Machine-learning estimates, not calculations

ML-estimated r²SCAN+rVV10 predicts that orthorhombic SrNbO3(100)/hexagonal TaGe2(10-10) has a work of separation of 2.5 J/m².

ML-estimated r²SCAN+rVV10 predicts that tetragonal Nb3B2(100)/monoclinic Cu2SiSe3(010) (remark: this method failed a lab check: work of separation) has a work of separation of 2.6 J/m².

ML-estimated r²SCAN+rVV10 predicts that monoclinic ZnV2O6(001)/monoclinic Y2SiO5(20-1) has a work of separation of 1.2 J/m².

ML-estimated r²SCAN+rVV10 predicts that orthorhombic ZrSi2(001)/cubic Rh2P(110) has a work of separation of 3.5 J/m².

ML-estimated r²SCAN+rVV10 predicts that P63mc MoN(11-20) on Cmc21 BaMgF4(010) (remark: this method failed a lab check: work of separation) has a work of separation of 0.8 J/m².

ML-estimated r²SCAN+rVV10 gives monoclinic MoTe2(001)/rhombohedral CuRhO2(10-11) (remark: this method failed a lab check: work of separation) a work of separation of 0.6 J/m².

ML-estimated r²SCAN+rVV10 gives cubic NdSb(100)/cubic DyH2(111) a work of separation of 1.2 J/m².

ML-estimated r²SCAN+rVV10 gives tetragonal AgGaSe2(101)/hexagonal InN(11-20) a work of separation of 1 J/m².

ML-estimated r²SCAN+rVV10 predicts that P4/mmm NbRu(101) on F-43m BN(110) (remark: this method failed a lab check: work of separation) has a work of separation of 2.8 J/m².

ML-estimated r²SCAN+rVV10 gives tetragonal PrOI(001)/orthorhombic CaCl2(100) a work of separation of 0.2 J/m².

ML-estimated r²SCAN+rVV10 predicts that cubic DyH2(111)/hexagonal GaS(0001) (remark: this method failed a lab check: work of separation) has a work of separation of 0.9 J/m².

ML-estimated r²SCAN+rVV10 gives orthorhombic NbB(111)/hexagonal Hf(0001) a work of separation of 4.8 J/m².

ML-estimated r²SCAN+rVV10 predicts that orthorhombic CrB(010)/hexagonal MoP(10-10) has a work of separation of 4.3 J/m².

ML-estimated r²SCAN+rVV10 gives hexagonal NbSe2(0001)/tetragonal TaO2(100) a work of separation of 0.5 J/m².

ML-estimated r²SCAN+rVV10 gives cubic GaN(110)/cubic CdF2(110) a work of separation of 1.6 J/m².

ML-estimated r²SCAN+rVV10 gives Y(0001) on LaOCl(001) (matlockite structure) (remark: this method failed a lab check: a work of adhesion's change between two substrates) a work of separation of 0.8 J/m².